{"compound": "GaAsO4", "space_group": "Pna21", "method": "ML-r²SCAN", "electronic permittivity": 2.67}
{"compound": "tetragonal NbO4Sc", "space_group": "I4_1md, #109", "method": "ML-r²SCAN", "electronic permittivity by r2SCAN": 5.29}
{"compound": "triclinic As3Cs4F15Hf3Np2O12", "space_group": "P1, #1", "method": "ML-HSE", "electronic permittivity": 2.41}
{"compound": "monoclinic InNa3S3", "space_group": "C2/c, #15", "method": "ML-r²SCAN", "electronic permittivity by r2SCAN": 3.74}
{"compound": "triclinic Ge9S9Te", "space_group": "P-1, #2", "method": "ML-r²SCAN", "electronic permittivity by r2SCAN": 10.6}
{"compound": "triclinic Ir2Mn3O9Sb", "space_group": "P-1, #2", "method": "ML-HSE", "electronic permittivity": 5.96}
{"compound": "tetragonal Ga3I3Li4Sb2Se2", "space_group": "I-4m2, #119", "method": "ML-r²SCAN", "electronic permittivity by r2SCAN": 6.35}
{"compound": "monoclinic Cs3InSe3", "space_group": "P2_1/c, #14", "method": "ML-r²SCAN", "electronic permittivity by r2SCAN": 3.92}
{"compound": "ScInP12N22", "space_group": "Pm", "method": "ML-r²SCAN", "electronic permittivity by r2SCAN": 4.64}
{"compound": "monoclinic LuO6RbSn2", "space_group": "P2/m, #10", "method": "ML-r2SCAN0", "electronic permittivity": 3.02}
{"compound": "La5YO6Te3", "space_group": "Imm2", "method": "ML-HSE", "electronic permittivity": 5.89}
{"compound": "tetragonal GeHg2Li4Se6", "space_group": "I-42m, #121", "method": "ML-r²SCAN", "electronic permittivity by r2SCAN": 6.24}
{"compound": "monoclinic Ba3Ge12Li12Te26", "space_group": "P2_1, #4", "method": "ML-r²SCAN", "electronic permittivity by r2SCAN": 8.5}
{"compound": "monoclinic CdF8Ga2", "space_group": "C2/m, #12", "method": "ML-r²SCAN", "electronic permittivity": 2.33}
{"compound": "tetragonal BaO4W", "space_group": "I4_1/a, #88", "method": "ML-B3LYP", "electronic permittivity": 3.04}
{"compound": "orthorhombic AgAlCdTe3", "space_group": "C222_1, #20", "method": "ML-r2SCAN and r2SCAN+rVV10", "electronic permittivity": 7.63}